# Estimates from a network trained on simulations for materials that may not exist (not first-principles results)

Within ML-r2SCAN, WMoO₆ (P6̄, no. 174) is found to have an effective mass of a hole (m*h) of 2.9 m₀.

Within ML-r²SCAN+rVV10, amorphous 81ZnO-19HfO₂ (mol%) (remark: a learned potential made the glass) is found to have a Young's modulus E of 98 GPa.